Within ML-r²SCAN + SOC, C11H12Cl3NTe3 in P-1 is found to have a r2SCAN band gap with spin-orbit coupling of 1.32 eV.
Within ML-r²SCAN + SOC, KGaTi2O6 in C2/c is found to have a r2SCAN band gap with spin-orbit coupling of 4.09 eV.
Ge8O7S in P-1 was studied in ML-r²SCAN + SOC, where its r2SCAN band gap with spin-orbit coupling equals 1.97 eV.
TeO2Cl2 in P4/mmm was studied in ML-r²SCAN + SOC, where its r2SCAN band gap with spin-orbit coupling equals 1.11 eV.